Predictions of a model fitted to DFT for known or invented materials

ML-r2SCAN run on CaZn10Al2 (space group Fmmm, #69) finished: Drude plasma frequency = 5.79 eV
ML-r2SCAN+rVV10 with HSE06 band edges run on MnPt (110) (P4/mmm) on a TiNb3O6 (10-11) (R-3) substrate (remark: this method failed a lab check) finished: Φ_Bn = 0.58 eV
ML-r2SCAN+rVV10 run on Rh (111) in contact with B-terminated ReB2 (0001) (rhenium diboride structure) (remark: this method failed a lab check) finished: ideal work of separation (W_sep) = 3.91 J m-2
ML-r2SCAN+rVV10 with HSE06 band edges run on SrS (100) (Fm-3m) on top of K2Te (111) (Fm-3m) finished: VBO (SrS − K2Te) = -0.59 eV
ML-r2SCAN run on Ba4In2ON4 (space group Cmce, #64), (100) slab, from the bulk band edges finished: valence band maximum below the vacuum level = 2.39 eV
ML-HSE06 run on BaAuGaSe3 (space group C2221, #20), point defect Va_Ga (remark: further charges may be stable) finished: ε(0/−) − E_v = 0.37 eV
ML-r2SCAN+rVV10 run on YAg (110) (Pm-3m)/Sb2Te2Se (0001) (R-3m) junction (remark: this method failed a lab check) finished: separation work = 1.50 J m-2
ML-HSE06 run on KAg2VO4 (space group C2/c, #15) finished: ε_∞ = 3.80